Machine-learning estimates for real and hypothetical materials (not calculations).

formula & space group & method & result \\
\hline
La4Nb2O11 & P3m1 & ML-hybrid DFT (HSE06) & optical anisotropy Δn 0.071 \\
InYO3 & I4/mmm & ML-DFT (r2SCAN) & polaronic binding energy of a conduction electron 110 meV \\